Approximate values from a learned model for known or invented materials:

Crystal	Symmetry	Method	Remark	Result
Sr₂SiO₄ (strontium orthosilicate)	No. 55	ML-DD-r2SCANH	-	predicted band gap Eg 5.78 eV
a-B₁₅Hf₅₇Ni₁₇Ta₁₁	-	ML-DFT-r2SCAN	a learned potential made the glass	density 13.12 g cm⁻³